Machine-learning estimates, not calculations

## 2H-WSe2 [P63/mmc], C on Se's site next to Nb on W's site
surrogate DFT-HSE06 results
binding energy (positive if they attract) (between neutral defects): -0.04 eV

## MgO [Fm-3m], Te on O's site next to interstitial Cl
estimated DFT-HSE06 results
binding energy (positive if they attract) (Te_O(+2) + Cl_i(+1) → Te_O–Cl_i(+3)): 0.18 eV

## Si, diffusion of the Sc(Si)-Va(Si) complex, -2 charge state
estimated DFT-HSE06 results
migration barrier: 2.2 eV

## InP, interstitial Cu atom adjacent to Sr substituting for In
ML-DFT-HSE06 results
binding energy (positive if they attract) (Sr_In(-1) + Cu_i(+1) → Sr_In–Cu_i(0)): 0.5 eV

## ZnO, Zr substituting for Zn adjacent to Ta substituting for Zn
ML-DFT-HSE06 results
binding energy (positive if they attract) (Ta_Zn(+1) + Zr_Zn(+2) + e⁻ → Ta_Zn–Zr_Zn(+2)): -0.37 eV

## monoclinic ZrO₂ [P2₁/c, no. 14], Sc substituting for Zr adjacent to Na substituting for Zr
ML-estimated DFT-HSE06 results
binding energy (positive if they attract) (between neutral defects): 0.82 eV

## monoclinic HfO2 [P21/c], interstitial F next to interstitial vanadium (V, which isn't a vacancy)
ML-predicted DFT-HSE06 results
remark: shallow levels aren't counted
transition level above valence band (-1/-2): 5.09 eV

## InGaZnO4 [P2/m], P on O's site next to a vacancy of Ga, an ordered alloy
ML-predicted DFT-HSE06 results
remark: shallow levels aren't counted
transition level below conduction band (0/-2): 0.14 eV